Crystal	Symmetry	Functional	Modulus of rigidity (G) [GPa]
CaB<sub>2</sub>C<sub>2</sub>	I4/mcm, #140	ML-r²SCAN	99
Na<sub>9</sub>La<sub>2</sub>Si<sub>10</sub>Ge<sub>3</sub>Sb<sub>3</sub>O<sub>40</sub>	C2/c, #15	ML-r²SCAN	50
HgGa<sub>2</sub>S<sub>2</sub>	P6<sub>3</sub>/mmc, #194	ML-r2SCAN+rVV10	16.4
Si2TeSe3	Cm	ML-r2SCAN+rVV10	7.4